At the ML-r²SCAN+rVV10 level, Zn(0001) on GaN(11−20) (wurtzite structure) (remark: this method failed a lab check) shows a Young contact angle θY of 7 degrees.